Values estimated by a neural network (not first-principles results):

Calculations on the TiB/ZnO (10-10) metal-semiconductor junction with ML-r2SCAN yield an interfacial energy σ of -0.9 J/m². With ML-r2SCAN+rVV10, we obtain for a-Sn0.48Al0.2In0.2Zn0.12O1.68 (remark: a learned potential made the glass) a mass per unit volume of 6.0 g/cm3.